Output of a DFT surrogate for materials that may not exist (not first-principles results):

- RbFrO [C2/m]: ML-DFT (r2SCAN) electronic permittivity 3.59